Predictions of a model fitted to DFT (not calculations):

When the (110) surface of Ca4Ta2O9 (space group Pn-3) (from the bulk band edges) is calculated with ML-HSE06, the VBM depth below vacuum is 6.30 eV.
When a (010)-oriented surface of Cd3TeSe2 (space group Fdd2, No. 43) (from the bulk band edges) is calculated with ML-HSE06, the VBM depth below vacuum is 6.06 eV.
We ran ML-HSE06 on the (10-12) surface of Sr6GaN5 (space group P63/mcm) (from the bulk band edges) and found that its VBM depth below vacuum is 2.68 eV.
When a (001)-oriented surface of Er2GeS5 (space group Pnma, No. 62) (from the bulk band edges) is calculated with ML-HSE06 (remark: 4f levels left out), the VBM depth below vacuum is 6.79 eV.
When the (010) surface of Ca2P2O7 (space group C2/m) (from the bulk band edges) is calculated with ML-HSE06, the VBM depth below vacuum is 6.50 eV.
When a (010)-oriented surface of SrCaBe2Se4S12 (space group Pmc2_1, No. 26) (from the bulk band edges) is calculated with ML-HSE06, the VBM depth below vacuum is 6.54 eV.
We ran ML-r2SCAN on a (210)-oriented surface of sodium zinc nitride (NaZnN) (space group F-43m, No. 216) (from the bulk band edges) and found that its VBM depth below vacuum is 2.88 eV.
We ran ML-HSE06 on a (001)-oriented surface of barium phosphide (Ba5P4) (space group Cmce, No. 64) (from the bulk band edges) and found that its VBM depth below vacuum is 2.04 eV.